Formula, Space group, Functional, Remark, Result
Ba2NdSbO6, Fm-3m, ML-r2SCAN meta-GGA, 4f levels left out, predicted bandgap 4.75 eV
a-GeTeSe (atomic ratio Ge:Te:Se = 25:21:54), -, ML-r2SCAN+rVV10, a learned potential made the glass, elastic modulus 15.3 GPa
Nb (110)/ML antimonene junction, -, ML-r2SCAN+rVV10, -, Wad (unrelaxed) 1.76 J/m²
SrGa4O7 (100) (C2/c)/BaZnOS (010) (Cmcm) interface, -, ML-r2SCAN+rVV10 with HSE06 band edges, -, band offset VBM(SrGa4O7) − VBM(BaZnOS) -1.22 eV
"a-Hf–Si–Zr–B–O (19.1 at.% Hf, 10.4 at.% Si, 3 at.% Zr, 1 at.% B and 66.5 at.% O)", -, ML-r2SCAN+rVV10, a learned potential made the glass, elastic modulus 111 GPa
Pnma Ni2Si(100) on R-3m RbLaSe2(10-14), -, ML-r2SCAN+rVV10 with HSE06 band edges, this method failed a lab check, Schottky barrier height for electrons 1.03 eV
GeSe (100) (Pnma)/SnO2 (100) (P42/mnm) stack, -, ML-r2SCAN+rVV10, this method failed a lab check, work of separation (WoS) 0.44 J/m²
Nb12AlSn3, "Pmmm, orthorhombic", ML-r2SCAN meta-GGA, -, shear modulus μ 41.1 GPa